# Learned estimates of DFT results

Calculations on Ta5Zr2 in C2/c with ML-r2SCAN yield a shear modulus G of 45.8 GPa. Calculations on a neutral Ag vacancy in AgZn2InSe4 in I-42m (Ag-rich) with ML-r2SCAN yield a defect formation enthalpy ΔHf of 0.86 eV. Calculations on the dilute limit of Cu doping in body-centered cubic elemental tantalum with ML-r2SCAN yield a heat of solution with respect to the pure elemental solute of 0.69 eV. With ML-r2SCAN, we obtain for crystalline Zr3Mg on amorphous HfO2 (remark: a learned potential made the glass; this method failed a lab check) a WF_eff of 3.53 eV. Calculations on NaMgBrI2 in Pnma (temperature: 300) with ML-r2SCAN yield an isotopically pure average lattice thermal conductivity at 300 K (r2SCAN, BTE) of 0.66 W m-1 K-1. Calculations on amorphous Tm0.9Sc0.1O1.5 on 4H-SiC with ML-r2SCAN with hybrid band edges (remark: a learned potential made the glass; this method failed a lab check; 4f levels left out) yield a conduction band offset (Tm0.9Sc0.1O1.5 relative to 4H-SiC) of 0.03 eV. With ML-r2SCAN+rVV10, we obtain for Na2MgTiSe4 in Pc a predicted VBM–CBM gap of 2.08 eV. Calculations on BiSbSe2S in P-6m2 with ML-HSE06 yield a predicted VBM–CBM gap of 0.72 eV. Calculations on 1L GeSe supported on NiSi2(111) with ML-r2SCAN+rVV10 with HSE06 band edges (remark: this method failed a lab check) yield a ΦBn of 1.02 eV. With ML-r2SCAN+U+rVV10, we obtain for Na4AgCaBr8 in Cmmm a mh of 4.2 m_0. Calculations on the V_O defect in Ge(TeO3)2 in P21/c (in the growth that favours it most) with ML-r2SCAN with HSE06 band edges (remark: further charges may be stable) yield an energy of defect formation with the Fermi level at the gap centre of 1.82 eV. With ML-r2SCAN+rVV10, we obtain for amorphous Hf46Si28Al26 oxide (remark: a learned potential made the glass) an E_form of -3.36 eV per atom. With ML-r2SCAN+U, we obtain for Li2NiMo2O8 in P-1 (remark: without LO-TO splitting) a highest Γ-point phonon frequency of 911 1/cm. Calculations on Li15Ca4As15 in R-3m with ML-r2SCAN yield a predicted VBM–CBM gap of 0.00 eV. With ML-PBEsol, we obtain for Sc2In4Fe9W3 in P63/mmc an electrical resistivity at 300 K of 143 μΩ cm. Calculations on non-crystalline Co-B-Mg (38 at.% B and 10 at.% Mg, balance Co) with ML-r2SCAN (remark: a learned potential made the glass) yield a mass per unit volume of 6.66 g cm⁻³.